Compound	Space group	Method	Refractive index at 589 nm
TlCBr4	P21/c	ML-r2SCAN shifted to the HSE06 gap with spin–orbit coupling	2.23
LaTm3S6	P21/m	ML-r2SCAN shifted to the HSE06 gap	2.66
CoW2Cl10	Cc	ML-r2SCAN+U+rVV10 shifted to the HSE06 gap	1.96
ClBO3	P21/c	ML-r2SCAN+rVV10 shifted to the HSE06 gap	1.67